According to ML-HSE06, Br4Cs(001) surface (P2_1/c, monoclinic) (from the bulk band edges) has an IP of 6.68 eV. At the ML-r2SCAN+U level, MnO8Ta2Zn2(100) surface (C2/c, monoclinic) (from the bulk band edges) shows an IP of 4.91 eV. According to ML-HSE06, Al2Ge2O7(100) surface (P1, triclinic) (from the bulk band edges) has an IP of 9.88 eV. At the ML-r2SCAN level, Sc10Se19(210) surface (P4_2/n, tetragonal) (from the bulk band edges) shows an IP of 5.27 eV. At the ML-HSE06 level, CaSnSr(102) surface (P4/nmm, tetragonal) (from the bulk band edges) shows an IP of 3.07 eV. At the ML-r2SCAN level, tantalum dioxyfluoride(11-2) surface (Cc, monoclinic) (from the bulk band edges) shows an IP of 9.19 eV. According to ML-r2SCAN, the (210) surface of TlAl3P4 (P-43m) (from the bulk band edges) has an IP of 5.54 eV. At the ML-r2SCAN level, CaI2O4(111) surface (Fd-3m, cubic) (from the bulk band edges) shows an IP of 4.95 eV. According to ML-r2SCAN, the (001) surface of K2Na3Ac5Br10O5 (P21) (from the bulk band edges) has an IP of 5.71 eV. According to ML-r2SCAN+U, spinel Fe2O4Pb(100) surface (from the bulk band edges) has an IP of 5.13 eV. At the ML-r2SCAN+U level, BaNi2O8V2(010) surface (P-1, triclinic) (from the bulk band edges) shows an IP of 6.83 eV. At the ML-r2SCAN+rVV10 level, Be2MnP2(0001) surface (P-3m1, trigonal) (from the bulk band edges) shows an IP of 4.31 eV. At the ML-r2SCAN level, BrH3Ra2(10-10) surface (P-3m1, trigonal) (from the bulk band edges) shows an IP of 4.29 eV. According to ML-r2SCAN, B2O12W3(010) surface (Pbcn, orthorhombic) (from the bulk band edges) has an IP of 9.75 eV. At the ML-r2SCAN level, copper metasilicate(3-1-21) surface (R-3, rhombohedral) (from the bulk band edges) shows an IP of 6.85 eV. According to ML-r2SCAN+U+rVV10, Br6InU(10-17) surface (R-3, rhombohedral) (from the bulk band edges) has an IP of 6.41 eV. According to ML-HSE06, the (001) surface of TlCd2Br5 (I4/mcm) (from the bulk band edges) has an IP of 6.62 eV. At the ML-r2SCAN level, the (120) surface of Cu2CaSnS4 (Pmn21) (from the bulk band edges) shows an IP of 4.80 eV. At the ML-HSE06 level, CaF8LiU(103) surface (I-4, tetragonal) (from the bulk band edges) shows an IP of 9.23 eV. At the ML-HSE06 level, stannite-type copper cobalt tin sulfide(112) surface (from the bulk band edges) shows an IP of 6.10 eV. At the ML-r2SCAN level, BiLu3O6(111) surface (Ia-3, cubic) (from the bulk band edges) shows an IP of 4.93 eV. According to ML-r2SCAN, Gd5Lu3O12(3-2-12) surface (R-3, rhombohedral) (from the bulk band edges) has an IP of 5.28 eV. At the ML-HSE06 level, Ag2FeGeSe4(010) surface (Pmn2_1, orthorhombic) (from the bulk band edges) shows an IP of 5.61 eV. According to ML-r2SCAN, As2O9Se3(100) surface (P2_1/c, monoclinic) (from the bulk band edges) has an IP of 7.48 eV.